Predictions of a model fitted to DFT for known or invented materials.

ML-DFT (r2SCAN) run on K2RbGaP2 (Cmce, No. 64) finished: hole eff. mass = 1.93 m0